Estimates for ideal, clean interfaces

ML-r2SCAN+rVV10 predicts that a Fm-3m Pd(100)/P63/mmc Tc(0001) junction has a work of separation per unit area of 4.6 J m⁻².
ML-r2SCAN+rVV10 predicts that a Pnma NiSi(111)/Im-3m Cr(110) junction has a work of separation per unit area of 4.5 J m⁻².
ML-r2SCAN+rVV10 predicts that Fm-3m HoTe(100) on P63/mmc Li3As(10-11) (remark: this method failed a lab check: work of separation) has a work of separation per unit area of 0.9 J m⁻².
ML-r2SCAN+rVV10 predicts that a Fm-3m Al(100)/Pm-3m YPd3(111) junction has a work of separation per unit area of 3.2 J m⁻².